Approximate values from a learned model for real and hypothetical materials (not simulated directly):

orthorhombic Na₂AuAs [Cmcm, #63] | ML-r2SCAN meta-GGA | ion-clamped dielectric constant 13
monoclinic SrLi₂SiSe₂S₂ [C2, #5] | ML-r2SCAN meta-GGA | ion-clamped dielectric constant 4.6
monoclinic La₂MgGa₂PbI₁₂ [C2/m, #12] | ML-r2SCAN meta-GGA | high-frequency dielectric constant ε∞ (r2SCAN) 4.6
tetragonal BiVO₄ (bismuth vanadium tetraoxide) [I4̄, #82] | ML-HSE06 hybrid DFT | ion-clamped dielectric constant 4.3
Sr2MnS3 [Pmn21] | ML-HSE06 hybrid DFT | ion-clamped dielectric constant 4.7
monoclinic MgSrGaF₇ [P2/c, #13] | ML-r2SCAN meta-GGA | ion-clamped dielectric constant 2.1
trigonal SrSnVF₆ [P3̄1c, #163] | ML-r²SCAN+U and HSE06 | ion-clamped dielectric constant 2.5
monoclinic SnY₂F₈ [C2/m, #12] | ML-r2SCAN meta-GGA | high-frequency dielectric constant ε∞ (r2SCAN) 2.8